Surrogate-model predictions

Fm-3m HfB12(111) deposited on Fd-3m LaRu2(111) by estimated r2SCAN+rVV10 → interface separation energy 4.64 J/m^2
P63/mmc Ti2GaC(0001) on P-3m1 Pr2O2S(0001) by estimated r2SCAN+rVV10 (remark: this method failed a lab check: work of separation) → interface separation energy 2.19 J/m^2
P6/mmm YGa2(10-11) deposited on Cmcm Pd3S(001) by estimated r2SCAN+rVV10 → interface separation energy 2.87 J/m^2
Fm-3m LaSe(100) deposited on R-3m Bi2Se3(0001) by estimated r2SCAN+rVV10 (remark: this method failed a lab check: work of separation) → interface separation energy 0.94 J/m^2